Estimates for ideal, clean interfaces

PrMg2(111) (Fd-3m) with an In(110) (I4/mmm) overlayer
functional: ML-predicted r²SCAN+rVV10
ideal work of separation: 2.04 J m⁻²

ScNbO4(010) (P2/c) with an AgInO2(01-12) (R-3m) overlayer
functional: ML-predicted r²SCAN+rVV10
ideal work of separation: 0.93 J m⁻²

interface between RuAl(110) and rutile-type IrO2(100)
functional: ML-predicted r²SCAN+rVV10
remark: this method has passed no lab check, and failed one on pairs that react
ideal work of separation: 3.57 J m⁻²

TiO2(110) (P42/mnm) with a PbF2(111) (Fm-3m) overlayer
functional: ML-predicted r²SCAN+rVV10
ideal work of separation: 1.02 J m⁻²

LaSb(100) (Fm-3m) with a NbGe2(10-10) (P6222) overlayer
functional: ML-predicted r²SCAN+rVV10
ideal work of separation: 1.49 J m⁻²

ZnSnAs2(110) (I-42d) with an AgLaOS(001) (P4/nmm) overlayer
functional: ML-predicted r²SCAN+rVV10
ideal work of separation: 1.14 J m⁻²

In(101) (I4/mmm) with an YGe(111) (Cmcm) overlayer
functional: ML-predicted r²SCAN+rVV10
ideal work of separation: 1.32 J m⁻²

Cmcm CaAg(001) on P42/mnm NiF2(100)
functional: ML-predicted r²SCAN+rVV10
remark: this method failed a lab check: work of separation
ideal work of separation: 0.82 J m⁻²